Machine-learning estimates, not calculations

3C-SiC in F-43m, Bi on C's site next to interstitial H by ML-estimated HSE06 => complex binding energy (($\mathrm{Bi_{C}}$–$\mathrm{H_{i}}$)$^{×}$ from $\mathrm{Bi_{C}}^{•}$ + $\mathrm{H_{i}}$′, isolated defects minus complex) 1.03 eV
hafnium oxide (HfO$_{2}$) in Pca2$_{1}$, Li-for-Hf substitution adjacent to a Zr-for-Hf substitution ($\mathrm{Li_{Hf}}$–$\mathrm{Zr_{Hf}}$) by ML-predicted HSE06 => complex binding energy (neutral defects, isolated defects minus complex) 0.08 eV